Estimated by a model fitted to DFT

Crystal  Space group  System  Functional  Result
HfO2  Pca21  Y_Hf-N_i complex  ML-HSE06  association energy for Y_Hf(0) + N_i(+3) → Y_Hf–N_i(+3) 0.88 eV
4H-SiC  P63mc  In on Si's site next to Ti on Si's site  estimated HSE06  complex binding energy, In_Si(-1) + Ti_Si(0) → In_Si–Ti_Si(-1) 0.06 eV